Estimated by a model fitted to DFT

| formula | method | remark | result |
|---|---|---|---|
| I4/mmm Y2BiO2(001) on C2/c Cu6Sn5(001) | surrogate r²SCAN+rVV10 | - | ideal work of separation (W_sep) 2.2 J/m² |
| Ti5Al2C3 (0001) [R-3m] with a ZrH2 (101) [I4/mmm] overlayer | surrogate r²SCAN+rVV10 | - | ideal work of separation (W_sep) 3 J/m² |
| As2S3 (010) [P21/c] with a Mo (111) [Im-3m] overlayer | surrogate r²SCAN+rVV10 | this method failed a lab check: work of separation | ideal work of separation (W_sep) 2.7 J/m² |
| Al (111) in contact with Ti-terminated tetragonal perovskite-structured PbTiO3 (100) | surrogate r²SCAN+rVV10 | this method failed a lab check: a work of adhesion's change between two substrates | separation work 1.3 J/m² |
| CuAu (101) in contact with lithium niobate-structured LiNbO3 (11−20) | surrogate r²SCAN+rVV10 | this method failed a lab check: a work of adhesion's change between two substrates | separation work 1 J/m² |
| LaAlO3 (110) [Pm-3m] with a ZrMo2 (110) [Fd-3m] overlayer | surrogate r²SCAN+rVV10 | this method failed a lab check: work of separation | ideal work of separation (W_sep) 2.5 J/m² |
| F-43m BeSe(100) on P-3m1 La2O3(01-11) | surrogate r²SCAN+rVV10 | - | ideal work of separation (W_sep) 1.4 J/m² |
| VH2 (111) [Fm-3m] with a MgPd (111) [Pm-3m] overlayer | surrogate r²SCAN+rVV10 | - | ideal work of separation (W_sep) 2.1 J/m² |
| Li (110) [Im-3m] with a MoSi2 (101) [I4/mmm] overlayer | surrogate r²SCAN+rVV10 | - | ideal work of separation (W_sep) 2.4 J/m² |
| CoPt (101) [P4/mmm] with a NbN (100) [Fm-3m] overlayer | surrogate r²SCAN+rVV10 | - | ideal work of separation (W_sep) 2.8 J/m² |
| Zr (0001) in contact with SiO2 (001) (α-cristobalite type) | surrogate r²SCAN+rVV10 | this method failed a lab check: a work of adhesion's change between two substrates | separation work 3.2 J/m² |
| Cu(001) on TaN-ended TaN(10−11) (tungsten carbide structure) | surrogate r²SCAN+rVV10 | this method has passed no lab check, and failed one on pairs that react | separation work 2.8 J/m² |
| InS (100) [Pnnm] with a Ni3Sn4 (001) [C2/m] overlayer | surrogate r²SCAN+rVV10 | this method failed a lab check: work of separation | ideal work of separation (W_sep) 0.8 J/m² |
| I4/m Ba2CaWO6(001) on R-3m KPrS2(10-14) | surrogate r²SCAN+rVV10 | - | ideal work of separation (W_sep) 1.1 J/m² |
| Cmcm ScGe(010) on Pnma Co2Si(100) | surrogate r²SCAN+rVV10 | - | ideal work of separation (W_sep) 3.6 J/m² |
| P21/m TiS3(001) on Fddd InOF(100) | surrogate r²SCAN+rVV10 | - | ideal work of separation (W_sep) 0.3 J/m² |